{"formula": "Sr2Ag2PtF10", "sg": "P63/m", "xc": "ML-r2SCAN", "r2SCAN-calculated ε_inf": 2.8}
{"formula": "Ag2SCl4", "sg": "I4/mmm", "xc": "ML-r2SCAN+rVV10", "bulk elastic modulus [GPa]": 31}
{"formula": "amorphous Ge20Sb13Te18Se49", "xc": "ML-r2SCAN+rVV10", "remark": "a learned potential made the glass", "Young's modulus (Y) [GPa]": 18}
{"formula": "In(101) bonded to rock salt-type KCl(001)", "xc": "ML-r2SCAN+rVV10 with HSE06 band edges", "electron barrier height [eV]": 2.7}
{"formula": "junction between CaZrO3 and KTaO3 on a (001) KSbO3 substrate", "xc": "an ML model of a dielectric-dependent hybrid with spin–orbit coupling", "remark": "this method failed a lab check", "conduction band offset ΔE_c (positive if lower in CaZrO3) [eV]": -2.1}
{"formula": "NaMg4AlZn2Se8", "sg": "R32", "xc": "ML-r2SCAN", "electronic dielectric constant": 4.7}
{"formula": "junction between LaInO3 and BaTiO3 on a (001) PbZr0.75Ti0.25O3 substrate", "xc": "an ML model of a dielectric-dependent hybrid with spin–orbit coupling", "remark": "this method failed a lab check", "conduction band offset ΔE_c (positive if lower in LaInO3) [eV]": -1.6}
{"formula": "amorphous Si66Zr27B7 oxide", "xc": "ML-r2SCAN with HSE06's shift", "remark": "a learned potential made the glass; this method failed a lab check", "estimated optical band gap E_g from the Tauc plot [eV]": 5.9}
{"formula": "junction between ZnS0.125Se0.875 and ZnS0.875Se0.125 on a (001) InP substrate", "xc": "ML-HSE06 with spin–orbit coupling", "remark": "this method failed a lab check", "conduction band offset ΔE_c (positive if lower in ZnS0.125Se0.875) [eV]": 0.1}
{"formula": "Ca3ZnTe4", "sg": "P-43m", "xc": "ML-HSEsol", "electronic dielectric constant": 4.5}
{"formula": "MnRuSn(001) surface", "sg": "P4/nmm", "xc": "ML-r2SCAN", "specific surface energy [J m⁻²]": 0.6}
{"formula": "C16H12CoN2O6", "sg": "P2_1/c", "xc": "ML-HSE06", "estimated bandgap [eV]": 3.3}
{"formula": "TlErS2(0001) [R-3m] deposited on Al2O3(0001) [R-3c]", "xc": "ML-r2SCAN+rVV10 with HSE06 band edges", "remark": "4f levels left out", "valence band offset ΔE_v (positive if lower in Al2O3) [eV]": 3.1}
{"formula": "a-Si0.8Sr0.2O1.617N0.122", "xc": "ML-r2SCAN", "remark": "a learned potential made the glass", "E_form [eV per atom]": -2.8}
{"formula": "Hf(SeO3)2", "sg": "Pa-3", "case": "interstitial O", "xc": "ML-r2SCAN with HSE06 band edges", "remark": "further charges may be stable", "transition level ε(1+/0) measured from the VBM [eV]": 1.4}
{"formula": "AgCu2Ir5", "sg": "I4/mmm", "xc": "ML-r2SCAN", "bare plasma frequency ω_pl [eV]": 4.9}
{"formula": "GaN(10-10) covered by Y3Si5", "xc": "ML-r2SCAN", "specific interfacial energy [J m⁻²]": 0.3}
{"formula": "Ba3In2O6(001) [I4/mmm] deposited on RbNdSe2(0001) [R-3m]", "xc": "ML-r2SCAN+rVV10 with HSE06 band edges", "remark": "4f levels left out", "valence band offset ΔE_v (positive if lower in RbNdSe2) [eV]": -2.0}
{"formula": "Zn3InBO6", "sg": "R3m", "case": "T = 300 K", "xc": "ML-r2SCAN", "isotopically pure lattice thermal conductivity [W/(m K)]": 15}
{"formula": "film of Ag3Ru on amorphous SiO2", "xc": "ML-r2SCAN", "remark": "a learned potential made the glass; this method failed a lab check", "effective work function (EWF) [eV]": 4.0}
{"formula": "amorphous Ta58Ti15Zr15Hf12 oxide", "xc": "ML-r2SCAN", "remark": "a learned potential made the glass", "static relative permittivity": 20}
{"formula": "ScCr8Co8Bi7O48", "sg": "P4_2nm", "xc": "ML-r2SCAN+U", "remark": "without LO-TO splitting", "highest Γ-point phonon frequency [1/cm]": 816}
{"formula": "SrPd5Sn3", "sg": "Cmcm", "xc": "ML-r2SCAN", "estimated bandgap [eV]": 0.0}
{"formula": "La3Ag3Ga8", "sg": "Immm", "case": "neutral La vacancy, La-rich", "xc": "ML-r2SCAN", "formation energy E_f [eV]": 3.4}
{"formula": "AcLaP2S6", "sg": "Pbca", "xc": "ML-r2SCAN", "remark": "without LO-TO splitting", "highest Γ-point phonon frequency [1/cm]": 576}
{"formula": "amorphous Zn65In26W9 oxide", "xc": "ML-r2SCAN+rVV10", "remark": "a learned potential made the glass", "gravimetric density [g/cc]": 6.3}
{"formula": "junction between MgS0.75Te0.25 and Al0.9375Ga0.0625As0.9375Sb0.0625 on a (110) ZnTe substrate", "xc": "ML-HSE06 with spin–orbit coupling", "remark": "this method failed a lab check", "valence band offset ΔE_v (positive if lower in Al0.9375Ga0.0625As0.9375Sb0.0625) [eV]": -1.2}
{"formula": "P21/m HfSe3(101) on F-43m AlAs(100)", "xc": "ML-r2SCAN+rVV10", "remark": "this method failed a lab check", "work per unit area to separate the interface into two free surfaces [J m⁻²]": 0.9}
{"formula": "amorphous 44.9P2O5-55.1CaO (mol%)", "xc": "ML-r2SCAN", "remark": "a learned potential made the glass", "static relative permittivity": 7.2}
{"formula": "BaBi2GeS6", "sg": "P1", "xc": "ML-HSE06", "E_form [eV per atom]": -0.8}
{"formula": "junction between In0.25Al0.6875Ga0.0625As and AlAs0.5625Sb0.4375 on a (001) InP substrate", "xc": "ML-HSE06 with spin–orbit coupling", "remark": "this method failed a lab check", "conduction band offset ΔE_c (positive if lower in In0.25Al0.6875Ga0.0625As) [eV]": 0.1}
{"formula": "a-Si0.92Ti0.08O1.381N0.413", "xc": "an ML model of a learned potential", "specific mass [g/cc]": 2.5}